Estimates, from a fitted model

Columns: ML-estimated Debye temperature [K]; ML-estimated room-temperature thermal conductivity [W/(m K)]; ML-estimated shear modulus [GPa]
CaV2As2 (calcium vanadium arsenide) 312, 5.0, 46.7
Ba4.95Sr0.05Ta2O11 (barium strontium tantalum oxide) 293, 1.44, 37.9
intermetallic Ho2InPd2 (P4/mbm) 218, 17.2, 35.0
CrFeAs2S (I4/mmm) 328, 3.85, 56
Gd0.59Y0.41Ni3 328, 16.4, 56
Bi2Se (bismuth selenide) 155, 0.87, 18.8
intermetallic ZrBi2 211, 12.0, 37.7
Re2Hg2O7 (rhenium mercury oxide) 288, 3.10, 57
intermetallic Co1.14Fe0.86CrGa 416, 5.9, 73
SrCu2P2 337, 17.3, 45.5
MgNb3C (magnesium niobium carbide) 371, 20.4, 84
SrZrSn 240, 2.53, 32.1
ZrAlSe3 233, 2.56, 24.8
K0.95Ni1.76Co0.1Se2 194, 2.22, 16.1
GaV11 434, 11.8, 59
NiZnSi 419, 41.2, 61
Pd0.8Te2Au0.2 205, 13.0, 25.8
Cu(W3O4)2 373, 4.48, 80
Mg2TiRh 338, 25.7, 40.0
SrBa(GeO3)2 376, 1.96, 41.0
intermetallic Sc3Sn4 286, 13.4, 40.5
Si7H7OS 311, 3.62, 10.0
SrCu2N2 (strontium copper nitride) 357, 9.0, 49.2
Rb0.3Na0.7Br 183, 1.45, 9.4